Task: estimate the ML-DFT (r2SCAN) result for Zr16S3N4O3 (space group C2/m).
Answer: plasma frequency 2.21 eV

Task: estimate the ML-DFT (r2SCAN) result for InAg₅La₁₂ (space group Immm, no. 71).
Answer: plasma frequency 1.78 eV

Task: estimate the ML-r2SCAN+rVV10 with HSE06 band edges result for P31c Si3N4(10-10) on R-3m ScAlCO(01-12).
Answer: valence offset (film less substrate) -2.23 eV

Q: What does ML-r2SCAN with HSE06 band edges give for the V_{Si} defect in GeSi₃O (space group P3, no. 143) (remark: further charges may be stable)?
A: The transition level above valence band (0/-1) is 0.49 eV.

Q: What does an ML model of a dielectric-dependent hybrid+SOC give for the interface of β-Ga₂O₃ with β-Al₁.₅In₀.₅O₃, pseudomorphic on β-Al₂O₃(001) (remark: this method failed a lab check)?
A: The electron barrier from the first layer into the second is 0.76 eV.

Q: What does ML-r2SCAN+rVV10 give for glassy SiBaLaOxNy (Si:Ba:La = 60:21:19, O:N = 87:13) (remark: a learned potential made the glass)?
A: The density is 4.15 g/cm³.

Q: What does ML-DFT (r2SCAN) give for Rh3Sn on amorphous ZrO2 with 7 O/nm² between them (remark: a learned potential made the glass)?
A: The unrelaxed work of separation is 2.44 J/m².

Task: estimate the ML-HSE06 with spin-orbit coupling result for CuBiO₂ (space group Pnma, no. 62).
Answer: estimated band gap 1.83 eV

Task: estimate the ML-r2SCAN+U result for SmCuNb₂O₆ (space group R3, no. 146) (remark: without LO-TO splitting).
Answer: top optical phonon 757 cm-1

Task: estimate the ML-r2SCAN with hybrid band edges result for the amorphous Hf₀.₉Mg₀.₁O₁.₉/InGaAs₂ heterojunction (remark: a learned potential made the glass; this method failed a lab check).
Answer: electron barrier 2.92 eV

Task: estimate the ML-DFT (r2SCAN) result for amorphous Ge37Nb31Mg26Sn6 oxide (remark: a learned potential made the glass).
Answer: static dielectric constant 12.3

Task: estimate the ML-r2SCAN+rVV10 with HSE06 band edges result for TiS₃(001) (P2₁/m) on a LaOS(110) (Cmce) substrate.
Answer: valence offset (film less substrate) -0.71 eV

Q: What does ML-r2SCAN and HSE06 give for Y2IrO6 (space group P42/mnm)?
A: The electronic permittivity is 5.62.

Q: What does ML-DFT (r2SCAN) give for the neutral V_{Rh} defect in Rh₆Ni₄In₁₀Mg₁₅ (space group P6₃/mmc, no. 194) (Rh-rich limit)?
A: The defect formation energy is 0.88 eV.

Q: What does ML-DFT (r2SCAN) give for SrNi₇O₈ (space group P4/mmm, no. 123)?
A: The electronic permittivity by r2SCAN is 5.94.

Q: What does ML-HSE06+SOC give for the interface of In₀.₆₂₅Al₀.₃₇₅As with In₀.₇₅Al₀.₂₅As, pseudomorphic on GaSb(110) (remark: this method failed a lab check)?
A: The electron barrier from the first layer into the second is -0.10 eV.

Task: estimate the ML-DFT (r2SCAN) result for Pb2Sn3O8 (space group C2/m).
Answer: electronic permittivity 4.38

Q: What does ML-DFT (r2SCAN) give for HgZr2Co4Pd2In3 (space group Immm)?
A: The shear modulus is 56 GPa.

Q: What does ML-r2SCAN+rVV10 give for amorphous Hf44Al42Si14 oxynitride with 23% N (remark: a learned potential made the glass)?
A: The formation energy is -2.92 eV/atom.

Task: estimate the ML-DFT (r2SCAN) result for PdRb₂F₆ (space group Fm3̄m, no. 225) (remark: without LO-TO splitting).
Answer: top optical phonon 593 cm-1

Task: estimate the ML-DFT (r2SCAN) result for the Sc₂Pr₄O₉(201̄) surface (space group P2₁/c, no. 14) (from the bulk band edges) (remark: 4f levels left out).
Answer: ionization energy 5.69 eV

Task: estimate the ML-hybrid DFT (HSE06) result for potassium metagallate (KGaO₂) (space group Pbca, no. 61).
Answer: estimated band gap 4.86 eV

Q: What does ML-r2SCAN+rVV10 give for Pt₂Te₃(0001) (R3̄m) on top of Au(110) (Fm3̄m), coincidence cell 2 (remark: this method failed a lab check)?
A: The work of separation is 1.17 J/m².

Q: What does ML-DFT (PBEsol) give for the (111) surface of BaYSi4 (space group Pbam)?
A: The work function is 3.27 eV.

Q: What does ML-DFT (r2SCAN) give for AuGdB (space group Pnma, no. 62)?
A: The estimated band gap is 0.00 eV.

Q: What does ML-DFT (r2SCAN) give for glassy Sn₀.₅₅Zn₀.₂₄Ge₀.₂₁O₁.₇₆ (remark: a learned potential made the glass)?
A: The static dielectric constant is 13.4.

Task: estimate the ML-r2SCAN+rVV10 result for double-layer AlSiSe₃ (remark: this method failed a lab check).
Answer: work of separation 0.246 J/m²

Task: estimate the ML-hybrid DFT (HSE06) result for the Liᵢ defect in BaTeSe₂ (space group Pm, no. 6) (remark: further charges may be stable).
Answer: transition level above valence band (+1/0) 1.12 eV

Task: estimate the ML-DFT (r2SCAN) result for amorphous La60Sb34Al6 oxide (remark: a learned potential made the glass).
Answer: estimated gap with tail states 3.49 eV

Q: What does ML-hybrid DFT (HSE06) give for the Al_{Hf} defect in calcium hafnium sulfide (CaHfS₃) (space group Pnma, no. 62) (remark: further charges may be stable)?
A: The transition level above valence band (0/-1) is 0.22 eV.

Q: What does ML-r2SCAN+rVV10 give for the CuZn(110)–SnO₂(110) (rutile structure) interface (remark: this method failed a lab check)?
A: The work of separation is 1.53 J/m².

Q: What does ML-r2SCAN+rVV10 give for Co₂Al₉(001) (P2₁/c) on top of Sb(0001) (R3̄m) (remark: this method failed a lab check)?
A: The work of separation is 1.23 J/m².